Machine-learning estimates, not calculations

Ta₂C(011̄1) on a Tm₂O₂S(0001) substrate / ML-r2SCAN+rVV10 (remark: this method failed a lab check: work of separation) / work of separation: 2.2 J/m²
Ca(111) on a Sr₃SnO(110) substrate / ML-r2SCAN+rVV10 / work of separation: 0.7 J/m²
P4/mmm TiAlN2(001) [rock salt (100)] on R-3m TlBiS2(0001) / ML-r2SCAN+rVV10 (remark: this method failed a lab check: work of separation) / work of separation: 0.6 J/m²
P-6m2 MoC(11-20) on P6/mmm ThNi2(0001) / ML-r2SCAN+rVV10 / work of separation: 4.3 J/m²
WC(101̄1) on a TiO₂(100) (P4₂/mnm) substrate / ML-r2SCAN+rVV10 (remark: this method failed a lab check: work of separation) / work of separation: 2.2 J/m²
YGe(010) on a Sb(0001) substrate / ML-r2SCAN+rVV10 / work of separation: 1.1 J/m²
Cs₂TeCl₆(110) on a cubic CdS(110) substrate / ML-r2SCAN+rVV10 / work of separation: 0.2 J/m²
R-3 CrGeTe3(0001) on R3m InSe(0001) / ML-r2SCAN+rVV10 / work of separation: 0.3 J/m²
Mo₂B(101) on a NbO(100) substrate / ML-r2SCAN+rVV10 / work of separation: 4.3 J/m²
Li(110) on a Li₂O(110) (antifluorite type) substrate / ML-r2SCAN+rVV10 (remark: this method failed a lab check: a work of adhesion's change between two substrates) / work of separation: 0.9 J/m²
trigonal Pr₂O₃(0001) on a TeO₂(110) substrate / ML-r2SCAN+rVV10 / work of separation: 1.3 J/m²
Pt(110) on a perovskite CaSnO₃(001) substrate / ML-r2SCAN+rVV10 (remark: this method failed a lab check: work of separation) / work of separation: 2.2 J/m²
PdCoO₂(0001) on a Co₂AlSi₂(0001) substrate / ML-r2SCAN+rVV10 / work of separation: 5.1 J/m²
KNdTe₂(0001) on a PbI₂(0001) [4H polytype] substrate / ML-r2SCAN+rVV10 / work of separation: 0.2 J/m²
Pbcm TlF(001) on I-42m Cu2ZnSiTe4(103) / ML-r2SCAN+rVV10 / work of separation: 0.3 J/m²
LaMg₃(110) on a Sr(0001) substrate / ML-r2SCAN+rVV10 / work of separation: 1.2 J/m²
V₃Sb(110) on a KI(100) substrate / ML-r2SCAN+rVV10 (remark: this method failed a lab check: work of separation) / work of separation: 0.7 J/m²
Ba₃P₂O₈(0001) on a MnF₂(101) substrate / ML-r2SCAN+rVV10 / work of separation: 0.4 J/m²
Fm-3m CoSi2(110) on I-42m Ag2ZnSnS4(001) / ML-r2SCAN+rVV10 (remark: this method failed a lab check: work of separation) / work of separation: 1 J/m²
TcP₃(100) on a Cu₂S(102) substrate / ML-r2SCAN+rVV10 / work of separation: 1 J/m²
ScTaO₄(010) on a CaTe(100) substrate / ML-r2SCAN+rVV10 / work of separation: 0.7 J/m²
Fe(100) on a SrZnO₂(001) substrate / ML-r2SCAN+rVV10 (remark: this method failed a lab check: work of separation) / work of separation: 1.9 J/m²
BaCeO₃(001) on a CaSe(100) substrate / ML-r2SCAN+rVV10 / work of separation: 0.8 J/m²
Fm-3m LiF(100) on Pnma P2O5(100) / ML-r2SCAN+rVV10 / work of separation: 0.2 J/m²